Output of a DFT surrogate for known or invented materials (not calculations).

glassy silicon-antimony-tellurium-selenium (16 at.% Si, 13 at.% Sb, 54 at.% Te and 17 at.% Se) / ML-hybrid DFT (HSE06) (remark: a learned potential made the glass) / estimated band gap Eg excluding band-tail states: 1.6 eV
La5Ni11 in R3m / ML-DFT (r2SCAN) / modulus of rigidity (G): 27 GPa